# Surrogate-model predictions for real and hypothetical materials

tetragonal CaTeSe2 [P4/mmm] by ML-r2SCAN+rVV10 -> E_coh (SOC) 3.41 eV atom⁻¹
orthorhombic Al5FeSn3 [Pbcm] by ML-r2SCAN meta-GGA -> E_coh (SOC) 3.46 eV atom⁻¹
orthorhombic Sr2Al3Sn5 [Ibam] by ML-r2SCAN meta-GGA -> E_coh (SOC) 3.23 eV atom⁻¹
Y9Zr6Zn3GaAu5 [Immm] by ML-r2SCAN meta-GGA -> E_coh (SOC) 4.45 eV atom⁻¹
triclinic Y12H21ClO3Sn2 [P-1] by ML-r2SCAN+rVV10 -> E_coh (SOC) 4.14 eV atom⁻¹
triclinic BaAuF6 [P-1] by ML-r2SCAN meta-GGA -> E_coh (SOC) 3.70 eV atom⁻¹
monoclinic NpScGaTc6Ir2Pd [P21/m] by ML-r2SCAN meta-GGA -> E_coh (SOC) 5.75 eV atom⁻¹
tetragonal La2Cu4Ga3Sn [P-4m2] by ML-r2SCAN meta-GGA -> E_coh (SOC) 3.94 eV atom⁻¹
tetragonal CsInH4 [I41/amd] by ML-r2SCAN meta-GGA -> E_coh (SOC) 2.20 eV atom⁻¹
Li6O(AsO4)I [F-43m] by ML-r2SCAN meta-GGA -> E_coh (SOC) 3.96 eV atom⁻¹
tetragonal Zr2Pd2Te [P4/mbm] by ML-r2SCAN meta-GGA -> E_coh (SOC) 5.01 eV atom⁻¹
rhombohedral Ta6IrAl [R-3] by ML-r2SCAN meta-GGA -> E_coh (SOC) 7.23 eV atom⁻¹